# Values estimated by a neural network for materials that may not exist (not first-principles results)

| Crystal | Space group | Theory | Size of the spin polarisation at Fermi level [%] |
|---|---|---|---|
| Ru2AgSn | P4/mmm | ML-r2SCAN+rVV10 | 5.5 |
| Zr3TiCo8 | R3m | ML-r²SCAN | 23.5 |